These calculated values have been blurred a little, so none is exact

Task: estimate the approximate r2SCAN result for As migration by the vacancy mechanism in InP (F-43m) (zinc-blende, on P's site, paired with a vacancy of P, charge -1).
Answer: activation energy for migration (in all three dimensions) 2.63 eV

Q: What does approximate HSE06 give for the 1NN complex of one Sb atom in place of a host Si atom with one C atom in place of a host Si atom in diamond cubic Si?
A: The binding energy when E_F lies at mid-gap is -0.3 eV.

Task: estimate the approximate HSE06 result for Na on Ca's site next to interstitial F in fluorite CaF2.
Answer: binding energy (positive if they attract) (Na_Ca(-1) + F_i(0) → Na_Ca–F_i(-1)) 0.44 eV

Task: estimate the approximate HSE06 result for an empty O lattice site with the Al-on-Zr substitution as its nearest neighbour in monoclinic ZrO2.
Answer: association energy for Al_Zr(-1) + v_O(+1) → Al_Zr–v_O(0) 0.88 eV